Machine-learning estimates, not calculations

zincblende GaAs (F-43m), As-on-Ga antisite paired with Ag on the Ga site by ML-predicted HSE06 => Eb (neutral pair from neutral constituents, positive means attraction) 1.72 eV